Estimated by a model fitted to DFT

formula, functional, remark, result
hexagonal WC(10-11) grown on tetragonal Y2BiO2(001), surrogate r2SCAN+rVV10, -, work of separation per unit area 2.79 J/m²
tetragonal AgTaF6(001) grown on hexagonal GaN(10-10), surrogate r2SCAN+rVV10, -, work of separation per unit area 0.98 J/m²
Ruddlesden-Popper Ba2ZrS4(001) grown on cubic Rb2TeCl6(100), surrogate r2SCAN+rVV10, -, work of separation per unit area 0.26 J/m²
hexagonal Mg(10-10) grown on hexagonal ZrB2(10-11), surrogate r2SCAN+rVV10, -, work of separation per unit area 2.12 J/m²
cubic Ca(110) grown on cubic V3Si(110), surrogate r2SCAN+rVV10, -, work of separation per unit area 2.15 J/m²
bcc W(110) grown on cubic La(100), surrogate r2SCAN+rVV10, -, work of separation per unit area 3.04 J/m²
K(110) on HfO2(101) (tetragonal zirconia structure), surrogate r2SCAN+rVV10, this method failed a lab check: a work of adhesion's change between two substrates, interface separation energy 0.67 J/m²
I41md NbAs(001) on Fm-3m Rb2O(111), surrogate r2SCAN+rVV10, this method failed a lab check: work of separation, work of separation per unit area 0.45 J/m²